Surrogate-model predictions

| crystal | space group | system | functional | complex binding energy for total charge +5 [eV] |
|---|---|---|---|---|
| o-HfO2 | Pca21 | vacancy of O next to interstitial Cr | surrogate HSE06 | -0.6 |